Machine-learning estimates, not calculations

β-Ga2O3, nearest-neighbour pair of Si on the O sublattice and one Mo atom in place of a host Ga atom by estimated HSE06 (remark: shallow levels aren't counted) => 0/-1 level, VBM-referenced 3.35 eV
diamond, Al at a C site next to a Cl atom at an interstitial site by estimated HSE06 (remark: shallow levels aren't counted) => transition level below conduction band (-1/-2) 0.31 eV
In2O3, interstitial Sn atom with charge 0, bixbyite by ML-estimated HSE06 => hopping barrier for long-range diffusion 1.25 eV
rutile GeO2 in P42/mnm, nearest-neighbour pair of a single Li atom replacing Ge and the K_i defect by ML-predicted HSE06 => pair binding energy at total charge +2 0.53 eV
c-Si, Ag occupying one Si site paired with a single S atom replacing Si at nearest-neighbour distance by ML-predicted HSE06 (remark: shallow levels aren't counted) => E(0/-1) − E_VBM 0.94 eV
4H-SiC in P63mc, single Te atom replacing C and the Si vacancy on neighbouring sites by surrogate HSE06 (remark: shallow levels aren't counted) => ε(+1/0) − E_V 1.41 eV
GaAs in F-43m, -1 state of mobile interstitial I, zinc-blende by ML-r2SCAN => migration enthalpy 0.94 eV
SnO2 in P42/mnm, migration of interstitial S, rutile, charge 0 by estimated r2SCAN => rate-limiting migration barrier 0.57 eV
α-quartz SiO2, Ba at a Si site next to C on the Si site by estimated HSE06 (remark: shallow levels aren't counted) => location of ε(0/-1) above the valence band edge 2.65 eV
ferroelectric orthorhombic HfO2, nearest-neighbor pair of a Co interstitial and Ti substituting for Hf by surrogate HSE06 (remark: shallow levels aren't counted) => ε(-2/-3) above the valence band maximum 5.44 eV
anatase TiO2, first-neighbour pair formed by C at a site normally held by O and substitutional Mn on the Ti site by ML-estimated HSE06 => pair binding energy (C_O(+6) + Mn_Ti(-1) → C_O–Mn_Ti(+5)) 1.43 eV
cuprite Cu2O, Be on Cu's site next to Zn on Cu's site by surrogate HSE06 => binding energy (positive if they attract) (Fermi level at the valence band's top) -0.23 eV